Approximate values: calculated results with some random noise added.

Approximate HSE06 hybrid DFT binding energy Eb for V_{Ga} (q = -1) + V_{N} (q = +1) → (V_{Ga}-V_{N}) (q = 0) (energy released on pairing) for a gallium–nitrogen divacancy (V_{Ga}–V_{N}) in GaN (gallium nitride): about 2.6 eV.
For a C–Ge defect pair (C_{O}–Ge_{In}) in bixbyite indium oxide (remark: the host may rearrange around C_O–Ge_In(+7); C_O–Ge_In(+7) may not be converged; C_O(+6) may not be converged), the binding energy Eb for C_{O} (q = +6) + Ge_{In} (q = +1) → (C_{O}-Ge_{In}) (q = +7) (energy released on pairing) at the approximate r2SCAN meta-GGA level of theory is about -1.35 eV.
Approximate r2SCAN meta-GGA predicts the binding energy Eb for Al_{Ga} (q = 0) + V_{Ga} (q = +1) → (Al_{Ga}-V_{Ga}) (q = +1) (energy released on pairing) for an Al–vacancy defect pair (Al_{Ga}–V_{Ga}) in GaN (gallium nitride) to be -0.2 eV.
With the approximate HSE06 hybrid DFT functional, the binding energy Eb for Na_{Sr} (q = -1) + V_{Sr} (q = -2) → (Na_{Sr}-V_{Sr}) (q = -3) (energy released on pairing) for a Na–vacancy defect pair (Na_{Sr}–V_{Sr}) in tetragonal strontium titanate (I4/mcm, No. 140) (remark: sensitive to the host's soft mode; the perfect host can distort, which the reference lacks) works out to -0.15 eV.
The approximate HSE06 hybrid DFT value of the binding energy Eb for Fermi level at the host's own trapped hole's level (energy released on pairing) for a Ga–Ga defect pair (Ga_{Hf}–Ga_{Hf}) in ordered Hf₀.₅Zr₀.₅O₂ (Pc, No. 7, atomically ordered alloy) (remark: the host may rearrange around Ga_Hf–Ga_Hf(+1); a lower state of Ga_Hf–Ga_Hf(+1) may be missing; the host may rearrange around Ga_Hf(+1)) is 1.24 eV.
The approximate r2SCAN meta-GGA functional places the binding energy Eb for Hf_{Al} (q = +1) + V_{O} (q = 0) → (Hf_{Al}-V_{O}) (q = +1) (energy released on pairing) for Hf on Al's site next to a vacancy of O in theta-Al2O3 (C2/m) at -0.2 eV.
Turning to a Ca–vacancy defect pair (Ca_{Zr}–V_{O}) in monoclinic zirconia (P2₁/c, No. 14), the approximate PBE0 binding energy Eb for Ca_{Zr} (q = -2) + V_{O} (q = 0) → (Ca_{Zr}-V_{O}) (q = -2) (energy released on pairing) amounts to about 0.35 eV.
Result for a Ga–Hf defect pair (Ga_{Al}–Hf_{Al}) in AlN (aluminum nitride), approximate r2SCAN meta-GGA level, binding energy Eb for Ga_{Al} (q = 0) + Hf_{Al} (q = -1) → (Ga_{Al}-Hf_{Al}) (q = -1) (energy released on pairing): 0.44 eV.
The approximate HSE06 hybrid DFT data give the binding energy Eb for C_{Si} (q = 0) + V_{Si} (q = 0) → (C_{Si}-V_{Si}) (q = 0) (energy released on pairing) for C on Si's site next to a vacancy of Si in β-Si3N4 (P63/m) (remark: C_Si–v_Si can rearrange into a lower defect; v_Si can rearrange into a lower defect) as 2.1 eV.
Turning to a Li–Mg defect pair (Li_{Ga}–Mg_{Ga}) in GaN (gallium nitride), the approximate r2SCAN meta-GGA binding energy Eb for Li_{Ga} (q = 0) + Mg_{Ga} (q = -1) → (Li_{Ga}-Mg_{Ga}) (q = -1) (energy released on pairing) amounts to about -0.28 eV.
In approximate PBE0, the binding energy Eb for Mg_{Al} (q = -1) + Mg_{Al} (q = 0) → (Mg_{Al}-Mg_{Al}) (q = -1) (energy released on pairing) associated with Mg on Al's site next to Mg on Al's site in theta-Al2O3 (C2/m) is about 0.13 eV.
